Estimates, from a fitted model

Columns: ML-estimated band gap [electron volts]; ML-estimated Vickers hardness H_V [GPa]; ML-estimated bulk modulus [GPa]
FeN2C2S1.8O0.2 is 3.18, 2.6, 22
GaBSe3 is 2.48, 4.3, 39
NaBe4P3 is 1.68, 7.0, 63
GdNbSe2O8 is 3.62, 4.5, 59
Cd12Ge17(Fe4O29)2 is 2.67, 7.5, 140
LaP2S7 is 3.26, 1.9, 29
ScN0.9O0.1 is 1.50, 22, 210
GeS0.4Se0.6 is 1.33, 1.3, 38
KAs15 is 1.11, 2.0, 26
BaGe0.97Ti0.03O3 is 4.69, 4.8, 66
YCr3.6W2.4Se8 is 0.58, 4.3, 78
orthorhombic Rb0.9Cs0.1VO3 (Pbcm) is 2.99, 2.0, 27
hexagonal NaCaSb (P-62m) is 1.31, 2.5, 34
Cd2GaAgS3.6O0.4 is 2.14, 2.1, 62
Sn0.99Sr0.01B2O3F2 is 5.18, 6.9, 63
RbBr0.4I0.6 is 5.93, 0.09, 12
Eu4Ga5CuSe12 is 1.83, 2.4, 42
Er3CoGaS1.61Se5.39 is 1.32, 4.0, 63
monoclinic Li2MgSnSe4 (Pc) is 2.28, 1.7, 34
CaGa2GeS6 is 3.18, 4.6, 43
Yb0.9Tm0.1BiV2O8 is 2.71, 5.7, 100
monoclinic KSbO2 (C2/c) is 2.81, 1.9, 29
orthorhombic Fe2Si0.9Ge0.1O4 (Pnma) is 3.33, 6.5, 140
Cs4HgSe4HCl0.05O0.45 is 1.82, 0.8, 15